# ML estimates for materials that may not exist (not calculations)

ML-r2SCAN+rVV10 predicts that IrSe16Sn15 (space group Im-3m, cubic) has a ΔHf of -0.39 eV per atom.
ML-DFT (r2SCAN) predicts that AcO6Ra2Sb (space group P-3m1, trigonal) has an effective mass (holes) of 2.71 m0.
ML-r2SCAN+rVV10 gives a (10-11)-oriented CoPRh surface (space group P-62m, hexagonal) a specific surface energy of 2.14 J m⁻².
ML-r2SCAN+rVV10 predicts that the fcc Al(111)/orthorhombic FeP2(001) interface (remark: this method failed a lab check) has a work of separation of 2.76 J m⁻².
ML-DFT (r2SCAN) gives Ti dissolved in Au at 600 K a ΔG_seg (bulk → GB) of -0.13 eV.
ML-r2SCAN with HSE06's shift predicts that a-Hf0.44Pb0.36Si0.11Sr0.09O1.55 (remark: a learned potential made the glass; this method failed a lab check) has a predicted optical band gap (Tauc) of 3.51 eV.
ML-hybrid DFT (HSE06) predicts that a V_Mo center in rubidium lithium molybdate (space group Cc, monoclinic) (remark: further charges may be stable) has a (1+/0) donor level above the valence band of 2.91 eV.
ML-DFT (r2SCAN) gives Al2Ni2Y (space group P4/nmm, tetragonal) a ΔHf of -0.60 eV per atom.
ML-r2SCAN with HSE06 band edges predicts that an As_Cu center in As4Ca3Cu6Hg3Te15 (space group C2/c, monoclinic) (in the growth regime where the defect forms most readily) (remark: further charges may be stable) has a formation energy with the Fermi level at midgap of 1.37 eV.
ML-DFT (r2SCAN) predicts that NSe2Ta3 (space group C2/m, monoclinic) has a room-temperature resistivity of 90 μΩ cm.
ML-DFT (r2SCAN) predicts that a-Te0.76Ag0.16Ge0.08 (remark: a learned potential made the glass) has a static relative permittivity εr of 36.9.
ML-r2SCAN with hybrid band edges gives an a-MgSiO3 gate dielectric on Ge7Sn (remark: a learned potential made the glass; this method failed a lab check) a CBO (MgSiO3 relative to Ge7Sn) of 3.88 eV.
ML-DD-r2SCANH with spin-orbit coupling predicts that Ba8AgP5 (space group P2221) has a predicted energy gap of 1.29 eV.
an ML model of a dielectric-dependent hybrid+SOC gives the junction between β-Al0.5In0.5GaO3 and β-Al0.25In0.25Ga1.5O3 grown on β-Al1.25In0.25Ga0.5O3(001) (remark: this method failed a lab check) a ΔEc (β-Al0.25In0.25Ga1.5O3 relative to β-Al0.5In0.5GaO3) of 0.08 eV.
ML-DFT (r2SCAN) gives a largely disordered La3Ba gate on a-HfO2, with 2 interfacial O atoms per nm² (remark: a learned potential made the glass) an unrelaxed Wad of 3.40 J m⁻².
ML-r2SCAN+rVV10 gives a two-layer Ir3I4 slab (remark: this method failed a lab check) a work of separation of 0.307 J m⁻².
ML-DFT (r2SCAN) predicts that the (001) surface of Y3Mg9Pd2 (space group Immm) has a WF of 3.25 eV.
an ML model of a learned potential predicts that amorphous silicon tantalum aluminum titanium oxynitride (Si0.41Ta0.38Al0.17Ti0.04O1.637N0.312) has a density of 4.53 g/cm³.
ML-G0W0 with spin-orbit coupling gives ordered AsTe0.5Se2.5 (space group Cmcm, orthorhombic) a predicted energy gap of 0.48 eV.
ML-r2SCAN with HSE06's shift gives a-Ag0.62Se0.3As0.08 (remark: a learned potential made the glass; this method failed a lab check) a predicted optical band gap (Tauc) of 1.07 eV.
ML-DD-RSH-CAM gives a Sc_Tl center in Mg3Te6Tl2 (space group R3, rhombohedral) (remark: further charges may be stable) a (0/1-) acceptor level above the valence band of 1.71 eV.
ML-r2SCAN+rVV10 with HSE06 band edges predicts that rhombohedral RbErS2(0001) covered by β-PbF2(111) (remark: 4f levels left out) has a ΔEv (PbF2 relative to RbErS2) of -4.47 eV.
ML-DFT (r2SCAN) predicts that the (010) surface of CsTlHg2O4 (space group I222) has an E_vac − E_VBM of 5.56 eV.
ML-r2SCAN and r2SCAN+rVV10 predicts that AuF3In (space group Cm, monoclinic) has a static dielectric constant of 9.8.
ML-HSE06, on the structure from r2SCAN+U gives Ba2Gd2Mg2O11Ti2 (space group Pmc21, orthorhombic) a high-frequency dielectric constant ε∞ of 4.26.
ML-hybrid DFT (HSE06) predicts that Bi2S4Se2Sr3 (space group R-3m, rhombohedral) has a predicted energy gap of 1.63 eV.
ML-DFT (r2SCAN) predicts that a (10-12)-oriented CaHfO6Te surface (space group P-31c, trigonal) (from the bulk band edges) has an E_vac − E_VBM of 7.70 eV.
ML-DFT (r2SCAN) predicts that BiGeTe3 (space group R-3) (at 300 K) has an isotopically pure κph of 1.77 W m-1 K-1.
ML-r2SCAN+rVV10 predicts that N4O22Pb7Zr7 (space group P-31m, trigonal) has a modulus of elasticity in shear of 42.1 GPa.
ML-r2SCAN+rVV10 predicts that ordered Ba5.25Sr1.75PbS8 (space group Fm-3m, cubic) (remark: without LO-TO splitting) has an ω_max(Γ) of 250 cm^-1.
ML-r2SCAN+rVV10 gives a-Zr0.68Ta0.23Ge0.09O2.12 (remark: a learned potential made the glass) a Young's modulus E of 122 GPa.
ML-r2SCAN+rVV10 gives a two-layer PbAs2S4 slab (remark: this method failed a lab check) a work of separation of 0.296 J m⁻².